- Al1 Ge1 Sb1 (P3m1, no. 156): ML-DFT (r2SCAN) effective hole mass parallel to the ab plane 0.28 m0